Properties predicted by machine learning for possibly hypothetical materials (not simulated directly).

Calculations on Li2Al3SbS4 [I-4m2] with ML-DFT-r2SCAN yield a formation energy of -1.16 eV per atom.